Estimates from a network trained on simulations for materials that may not exist (not simulated directly).

(110) H29C29S3Br3O9 surface [P-1], from the bulk band edges; ML-r²SCAN+rVV10; ionization energy: 5.7 eV
(110) Al2GeSe surface [I-42d], from the bulk band edges; ML-r²SCAN+rVV10; ionization energy: 5.3 eV
SrSeO4 [P21/m], (001) surface, from the bulk band edges; ML-r²SCAN; ionization energy: 7.8 eV
K10LaSi3O12(NO3) [R3], (13-41) surface, from the bulk band edges; ML-HSE; ionization energy: 4.2 eV